# A fitted model's guesses for materials that may not exist (not simulated directly)

ML-r2SCAN with HSE06 band edges run on TaSi2/Ge(111) interface (remark: this method failed a lab check) finished: electron Schottky barrier = 0.61 eV